Machine-learning estimates, not calculations

ML-predicted r2SCAN+rVV10 run on α-Al(100) on chalcopyrite CaGeN2(001) (remark: this method failed a lab check: work of separation) finished: interfacial work of separation = 2.15 J/m2
ML-predicted r2SCAN+rVV10 run on cubic SrPd2(111) on tetragonal Mn2Au(110) finished: interfacial work of separation = 1.88 J/m2